Estimated by a model fitted to DFT

beta-Si₃N₄, pair made of In substituting for Si and O substituting for N
functional: estimated HSE06
pairing energy (neutral defects, isolated defects minus complex): 5.13 eV